Neural-network predictions for materials that may not exist (not calculations):

Task: estimate the ML-r2SCAN+rVV10 result for amorphous Ge40Ga30Al30 oxide (remark: a learned potential made the glass).
Answer: density 4.25 g/cm³

Task: estimate the ML-r2SCAN+rVV10 result for non-crystalline TiO2/La2O3-doped HfO2 (7.2 mol% TiO2 and 3.1 mol% La2O3) (remark: a learned potential made the glass).
Answer: density 8.94 g/cm³

Task: estimate the ML-r²SCAN result for amorphous W69N17Ge14 (remark: a learned potential made the glass).
Answer: density 15.63 g/cm³

Q: What does ML-r²SCAN give for a-Zr84Si10Sr6 (remark: a learned potential made the glass)?
A: The density is 6.01 g/cm³.

Task: estimate the ML-r2SCAN+rVV10 result for non-crystalline Y2O3/SiO2-doped ZrO2 (10.5 mol% Y2O3 and 6.6 mol% SiO2) (remark: a learned potential made the glass).
Answer: density 5.30 g/cm³

Q: What does ML-r2SCAN+rVV10 give for amorphous Al56Hf19Nb18Sc7 oxide (remark: a learned potential made the glass)?
A: The density is 5.03 g/cm³.

Task: estimate the ML-r2SCAN+rVV10 result for non-crystalline Ge28In26S24Sb22 (remark: a learned potential made the glass).
Answer: density 5.37 g/cm³

Task: estimate the ML-r²SCAN result for a-Co35B35Fe30 (remark: a learned potential made the glass).
Answer: density 7.50 g/cm³

Task: estimate the ML-r2SCAN+rVV10 result for amorphous La50Fe42Al8 oxide (remark: a learned potential made the glass).
Answer: density 5.73 g/cm³

Task: estimate the ML-r2SCAN+rVV10 result for non-crystalline HfO2-Al2O3-SiO2-WO3 (16.2 mol% SiO2, 15.6 mol% Al2O3 and 15 mol% WO3, balance HfO2) (remark: a learned potential made the glass).
Answer: density 6.43 g/cm³

Q: What does ML-r2SCAN+rVV10 give for non-crystalline Si0.43Al0.38Y0.19OxNy (N/(N+O) = 0.18) (remark: a learned potential made the glass)?
A: The density is 3.35 g/cm³.

Q: What does ML-r2SCAN+rVV10 give for non-crystalline S50In32Te18 (remark: a learned potential made the glass)?
A: The density is 4.81 g/cm³.